ML-DFT-r2SCAN predicts that Sn8In4Sc10Y5 (#99) has a bulk resistivity at room temperature of 66 μΩ cm.
ML-r²SCAN+rVV10 predicts that bilayer TiNbTe4 (remark: this method failed a lab check) has a work of adhesion of 0.37 J m⁻².
ML-DFT-r2SCAN predicts that Pt7La4Ge6 (#229) has a G-modulus of 45 GPa.
ML-r²SCAN+rVV10 with HSE06 band edges gives Hf on Sb's site in Sb2S3 (C2/m) (remark: further charges may be stable) an E(0/−) - E_VBM of 1.5 eV.
ML-r²SCAN+rVV10 predicts that Zn7Hg7GdAgO8S8 (#8) has an incompressibility of 82 GPa.
ML-DFT-r2SCAN gives C7H10O6 (#4) an average electron effective mass of 8 m_0.
ML-r²SCAN+rVV10 gives LaSe2 (#28) an average electron effective mass of 0.3 m_0.
ML-r²SCAN and r²SCAN+rVV10 predicts that SrKPS4 (#62) has an electronic part of the relative permittivity (ε_el) of 3.8.
ML-DFT-r2SCAN predicts that amorphous Fe67B17Ni16 (remark: a learned potential made the glass) has a formation energy E_f of 0.0 eV atom⁻¹.
ML-DFT-r2SCAN gives Ir3Nb (#194) an incompressibility of 340 GPa.
ML-RPBE predicts that the (0001) facet of Tc5W (#189) has a RPBE-calculated hydrogen adsorption energy ΔE_H* of -0.6 eV.
ML-DFT-PBEsol predicts that Zn17YBa (#71) has a bulk resistivity at room temperature of 19 μΩ cm.